A fitted model's guesses for materials that may not exist (not first-principles results):

We ran ML-r²SCAN on LaZrGa4Ir2Pt4 in I4/mmm and found that its mean linear CTE at room temperature is 9 10⁻⁶/K. We ran ML-r2SCAN, quasi-harmonic to first order on Gd12ThBi10 in P4/mmm and found that its direction-averaged linear expansion coefficient αL(300 K) computed with the r2SCAN functional is 12 10⁻⁶/K. When type-I clathrate K4Si23 is calculated with ML-r2SCAN, quasi-harmonic to first order, the direction-averaged linear expansion coefficient αL(300 K) computed with the r2SCAN functional is 9 10⁻⁶/K. When Ca3Cd3As4O16 in C2/m is calculated with ML-r2SCAN, quasi-harmonic to first order, the direction-averaged linear expansion coefficient αL(300 K) computed with the r2SCAN functional is 9 10⁻⁶/K. We ran ML-r²SCAN on V3Zn4As6N3 in Pc and found that its mean linear CTE at room temperature is 8 10⁻⁶/K. We ran ML-r²SCAN on Ba5MgO7 in Cmcm and found that its mean linear CTE at room temperature is 16 10⁻⁶/K. When NaAl4Zn8Ag3S16 in P-42c is calculated with ML-r2SCAN, quasi-harmonic to first order, the direction-averaged linear expansion coefficient αL(300 K) computed with the r2SCAN functional is 7 10⁻⁶/K. When VCrAlC in F-43m is calculated with ML-r2SCAN, quasi-harmonic to first order, the direction-averaged linear expansion coefficient αL(300 K) computed with the r2SCAN functional is 8 10⁻⁶/K.